Estimated by a model fitted to DFT

ML-predicted HSE06 hybrid DFT gives a nearest-neighbor Mg_Zr–N_i pair in monoclinic HZO (No. 7) (long-range-ordered alloy) an E_bind for (Mg_Zr–N_i) (q = -3) from Mg_Zr (q = -2) + N_i (q = -1) (positive means attraction) of -0.14 eV.
ML-estimated HSE06 hybrid DFT gives a nearest-neighbor Mg_Si–P_Si pair in zincblende SiGe (long-range-ordered alloy) an E_bind for E_F at the CBM (positive means attraction) of 0.67 eV.
surrogate HSE06 hybrid DFT predicts that a nearest-neighbor Nb_La–H_i pair in A-type lanthana has an E_bind for (Nb_La–H_i) (q = +1) from Nb_La (q = +2) + H_i (q = -1) (positive means attraction) of 0.98 eV.
ML-predicted HSE06 hybrid DFT gives a nearest-neighbor Be_i–O_i pair in diamond cubic silicon (No. 227) an E_bind for (Be_i–O_i) (q = +2) from Be_i (q = +2) + O_i (q = 0) (positive means attraction) of 0.57 eV.
surrogate HSE06 hybrid DFT predicts that a nearest-neighbor As_Ga–C_N pair in wurtzite gallium nitride has an E_bind for E_F at midgap (positive means attraction) of 1.86 eV.
ML-estimated HSE06 hybrid DFT predicts that a nearest-neighbor Cr_i–K_i pair in β-silicon nitride (No. 176) has an E_bind for (Cr_i–K_i) (q = +3) from Cr_i (q = +2) + K_i (q = +1) (positive means attraction) of -0.91 eV.
ML-predicted HSE06 hybrid DFT predicts that Ag on Al's site next to Ta on Al's site in wurtzite AlN (P63mc) has an E_bind for (Ag_Al–Ta_Al) (q = +2) from Ag_Al (q = 0) + Ta_Al (q = +2) (positive means attraction) of 0.37 eV.
estimated HSE06 hybrid DFT gives a nearest-neighbor Cl_O–Zn_Hf pair in zircon-type hafnium silicate an E_bind for (Cl_O–Zn_Hf) (q = -1) from Cl_O (q = +1) + Zn_Hf (q = -2) (positive means attraction) of 1.91 eV.